Output of a DFT surrogate for possibly hypothetical materials

rhombohedral Sr3FeMnO6 (No. 167) | ML-r2SCAN+U and HSE06 | ε_ionic: 11